{"formula": "V2MoO8", "sg": "Cm", "xc": "ML-GW (G0W0@r2SCAN)", "predicted band gap [eV]": 2.4}
{"formula": "Na2HgSiS4", "sg": "I-4", "xc": "ML-HSEsol", "predicted band gap [eV]": 3.2}
{"formula": "Cr(NH3)F3", "sg": "Aem2, orthorhombic", "xc": "ML-HSE06 hybrid DFT", "predicted band gap [eV]": 5.1}
{"formula": "Sr2InO3Cl", "sg": "C2/c, monoclinic", "xc": "ML-HSE06 hybrid DFT", "predicted band gap [eV]": 3.9}
{"formula": "Sc4HO2", "sg": "P-42m, tetragonal", "xc": "ML-GW (G0W0@HSE06)", "predicted band gap [eV]": 0.2}
{"formula": "OsTeIBr", "sg": "C2/m, monoclinic", "xc": "ML-HSE06 hybrid DFT", "predicted band gap [eV]": 1.3}
{"formula": "Ra3SrTi4O12", "sg": "I4mm", "xc": "ML-GW (G0W0@r2SCAN)", "predicted band gap [eV]": 3.7}
{"formula": "LiCa2Cl5", "sg": "Cm, monoclinic", "xc": "ML-HSE06 hybrid DFT", "predicted band gap [eV]": 6.6}
{"formula": "Ti4BN3", "sg": "Pm-3m", "xc": "ML-HSE06 hybrid DFT", "predicted band gap [eV]": 0.0}
{"formula": "Sn2Pb14W7SO40", "sg": "P-1, triclinic", "xc": "ML-DD-RSH-CAM with spin-orbit coupling", "predicted band gap [eV]": 2.7}
{"formula": "TlGdTe2", "sg": "R-3m, rhombohedral", "xc": "ML-HSE06 hybrid DFT", "predicted band gap [eV]": 1.1}
{"formula": "ZnNi2SiSe4", "sg": "I-4, tetragonal", "xc": "ML-HSE06 hybrid DFT", "predicted band gap [eV]": 1.2}
{"formula": "Cr2Ga4B8O21", "sg": "P21", "xc": "ML-HSE06 hybrid DFT", "predicted band gap [eV]": 4.9}
{"formula": "RhSi2P3", "sg": "Cc, monoclinic", "xc": "ML-DD-r2SCANH with spin-orbit coupling", "predicted band gap [eV]": 0.8}
{"formula": "Si2PH7N", "sg": "Cm, monoclinic", "xc": "ML-DD-RSH-CAM with spin-orbit coupling", "predicted band gap [eV]": 6.3}
{"formula": "TiCrF6", "sg": "C2/m, monoclinic", "xc": "ML-HSE06 hybrid DFT", "predicted band gap [eV]": 2.7}